A fitted model's guesses for materials that may not exist:

We ran ML-DFT-HSE06 on an Ag2Ga2Te3O(001) slab in C2 (from the bulk band edges) and found that its ionization potential is 5.54 eV.
We ran an ML model of the study of a defect (r2SCAN, against HSE06's band edges) on interstitial Cu in Sc4Ag4Se6SO in C2 (remark: further charges may be stable) and found that its defect's formation energy in mid-gap, under the growth that favours it is 1.11 eV.
When Cr on the Ga site (Cr_Ga) in AgGaSeS in I212121 is calculated with ML-r2SCAN with HSE06 band edges (remark: further charges may be stable), the transition level above valence band (0/-1) is 1.43 eV.
When Si0.15625Ge0.84375/Sn, strained to Si (001) is calculated with ML-HSE06 + spin-orbit coupling (remark: this method failed a lab check), the hole barrier from the first layer into the second is -0.23 eV.
When Pm-3m SrZrO3(100) on Pnma NaMgF3(010) is calculated with ML-r2SCAN+rVV10 (remark: this method failed a lab check), the work of separation is 1.96 J/m².
When Cu8Mn7FeO16 in P-1 is calculated with ML-r2SCAN+U and PBEsol+U, the static dielectric constant is 13.6.
When a dilute Zr solute in Sn in I41/amd is calculated with ML-DFT-r2SCAN, the heat of solution from its element is 0.24 eV.
When a-Mo53Si47 is calculated with ML-DFT-r2SCAN (remark: a learned potential made the glass), the formation energy is -0.12 eV/atom.
We ran an ML model of a dielectric-dependent hybrid + spin-orbit coupling on β-Al1.5In0.25Ga0.25O3/β-Al0.25In0.25Ga1.5O3 on β-Ga2O3(010) (remark: this method failed a lab check) and found that its hole barrier from the first layer into the second is -0.20 eV.
When Na3Pu3I4F8 in Cm is calculated with ML-r2SCAN+rVV10, the formation energy is -3.06 eV/atom.
We ran ML-DFT-r2SCAN on a BTiNbO6(101) slab in P42nm and found that its surface energy is 0.81 J/m2.
We ran ML-DFT-r2SCAN on a Nb3CrRe7(111) slab in Cmcm and found that its work function is 4.34 eV.